| formula | symmetry | theory | real part of the refractive index for E ∥ c at 589 nm |
|---|---|---|---|
| GaZr2O4 | I-4 | ML-r2SCAN+U shifted to the HSE06 gap | 2.70 |